# Properties predicted by machine learning for known or invented materials (not simulated directly)

We ran ML-r2SCAN+rVV10 shifted to the HSE06 gap on K2PbS4Zr (C2/c, monoclinic) and found that its efficiency of an ideal solar cell 0.5 μm thick by direct absorption is 8 %. We ran ML-r²SCAN on AuSnY3 (C2/c, monoclinic) and found that its width of hyperbolic range is 0.00 eV. We ran ML-r²SCAN on InMg5 (Cmmm, orthorhombic) and found that its Poisson ratio is 0.27. We ran ML-r²SCAN on Pd3Pt2Sr (Cmcm, orthorhombic) and found that its colour CIELAB (L*) is 83. When MgIn3Sn4 (P4/mmm) is calculated with ML-r²SCAN, the colour CIELAB (L*) is 94. When Al2MnScY2 (C222_1, orthorhombic) is calculated with ML-r²SCAN, the rms Fermi velocity is 2.0 ×10⁵ m/s. We ran ML-r2SCAN+rVV10 on KOPaS2 (P2_1/m, monoclinic) (300 K) and found that its median lifetime (heat carriers) is 6 ps. When AsMgOY(100) surface (P4/nmm, tetragonal) is calculated with ML-r²SCAN, the estimated gap at face is 1.1 eV. When La8NP3Se4 (R-3m, rhombohedral) is calculated with ML-r²SCAN, the reflectance (450 nm) is 27 %. When Cs3BiSb2S6 (P21) is calculated with ML-r2SCAN+rVV10, the vibrational free energy (50 K) is 23 meV/atom. We ran ML-r2SCAN+U on F6WZn (R-3, rhombohedral) (300 K) and found that its lattice thermal conductivity in 100 nm grains is 2.6 W/(m K). When Al2B12Be3Bi6O33 (P2_1, monoclinic) is calculated with ML-r2SCAN+rVV10, the estimated least direct gap with spin-orbit coupling is 3.4 eV. When Sr incorporated on the Ag sublattice (SrAg) in AgIn5Se8 (P-42m, tetragonal) (in the growth limit that most favours this defect) is calculated with ML-r2SCAN+rVV10 with HSE06 band edges (remark: further charges may be stable), the formation energy with Fermi level at valence band top (charge 0) is 1.5 eV. When O2Sr2Zr (F-43m, cubic) is calculated with ML-r2SCAN+rVV10, the interband ε2 (5 eV) is 2.0. We ran ML-r²SCAN on As4Ba2O16SnTi (P6_1, hexagonal) and found that its electron mass (in the ab plane) is 5 m_e. We ran ML-r²SCAN on Hf2Ni3Zn2 (R-3m, rhombohedral) and found that its elastic constant (C44) is 41 GPa.